Approximate values from a learned model for possibly hypothetical materials (not first-principles results)

Calculations on VBa₂S₄(001) (P2₁/m) with ML-r2SCAN+rVV10 yield an E_surf of 0.5 J/m2. Calculations on Sr₄GeSe₂(110) (I-42d) with ML-DFT (r2SCAN) yield an E_surf of 0.6 J/m2.